Estimates for ideal, clean interfaces

Q: What does ML-r2SCAN+rVV10 give for HfRu(100)/CoSi2(111)?
A: The work of separation per unit area is 4.7 J/m2.

Q: What does ML-r2SCAN+rVV10 give for TbMg(110)/FeNi3(100)?
A: The work of separation per unit area is 3.33 J/m2.

Q: What does ML-r2SCAN+rVV10 give for Y5Si3(0001)/YB4(100)?
A: The work of separation per unit area is 3.16 J/m2.

Q: What does ML-r2SCAN+rVV10 give for Ba(110) on O-ended PtCoO2(0001) (delafossite structure) (remark: this method has passed no lab check, and failed one on pairs that react)?
A: The interface separation energy is 4.25 J/m2.

Q: What does ML-r2SCAN+rVV10 give for BeO2H2(001)/PbTe(100)?
A: The work of separation per unit area is 0.4 J/m2.

Task: estimate the ML-r2SCAN+rVV10 result for PdCoO2(01-12)/MnO2(110) (remark: this method failed a lab check: work of separation).
Answer: work of separation per unit area 2.29 J/m2

Task: estimate the ML-r2SCAN+rVV10 result for SrGa2Te4(010)/MoSe2(0001).
Answer: work of separation per unit area 0.31 J/m2

Q: What does ML-r2SCAN+rVV10 give for Er(0001)/RbTbSe2(10-14) (remark: this method failed a lab check: work of separation)?
A: The work of separation per unit area is 1.3 J/m2.

Task: estimate the ML-r2SCAN+rVV10 result for P63/mmc PtSn(10-11) on R-3m Sr2NI(0001) (remark: this method failed a lab check: work of separation).
Answer: work of separation per unit area 0.43 J/m2

Q: What does ML-r2SCAN+rVV10 give for PtIn2(110)/BaAg2(112)?
A: The work of separation per unit area is 1.6 J/m2.

Task: estimate the ML-r2SCAN+rVV10 result for Pt2Si(101)/YSi(001).
Answer: work of separation per unit area 2.8 J/m2

Q: What does ML-r2SCAN+rVV10 give for NbP(101)/hexagonal C(0001)?
A: The work of separation per unit area is 0.36 J/m2.

Task: estimate the ML-r2SCAN+rVV10 result for Fm-3m Tl2PtCl6(110) on Fd-3m Si(110).
Answer: work of separation per unit area 1.14 J/m2

Q: What does ML-r2SCAN+rVV10 give for Er(0001)/Co2B(110)?
A: The work of separation per unit area is 4.33 J/m2.

Q: What does ML-r2SCAN+rVV10 give for Ti4O5(100)/KSnAs(10-10) (remark: this method failed a lab check: work of separation)?
A: The work of separation per unit area is 0.98 J/m2.

Task: estimate the ML-r2SCAN+rVV10 result for Cr(100)/Li(110).
Answer: work of separation per unit area 1.89 J/m2

Task: estimate the ML-r2SCAN+rVV10 result for Ba(110) on TiB(210) (FeB structure) (remark: this method has passed no lab check, and failed one on pairs that react).
Answer: interface separation energy 1.76 J/m2

Q: What does ML-r2SCAN+rVV10 give for NbB(001)/TiSi2(010) (Fddd)?
A: The work of separation per unit area is 3.99 J/m2.

Task: estimate the ML-r2SCAN+rVV10 result for the wurtzite-type AlN(11−20)–Sr(001) interface (remark: this method failed its lab check).
Answer: interface separation energy 1.24 J/m2

Task: estimate the ML-r2SCAN+rVV10 result for TlBiTe2(10-14)/SnSe(010) (Cmcm).
Answer: work of separation per unit area 0.44 J/m2

Q: What does ML-r2SCAN+rVV10 give for TiSi(001)/RbLaS2(10-14) (remark: this method failed a lab check: work of separation)?
A: The work of separation per unit area is 0.82 J/m2.

Task: estimate the ML-r2SCAN+rVV10 result for Ta3AlC2(0001)/ScRh3(110).
Answer: work of separation per unit area 5.61 J/m2

Task: estimate the ML-r2SCAN+rVV10 result for ScSi(111)/Zr3Te(110).
Answer: work of separation per unit area 2.88 J/m2

Task: estimate the ML-r2SCAN+rVV10 result for Ti9Se2(010)/In(110).
Answer: work of separation per unit area 1.84 J/m2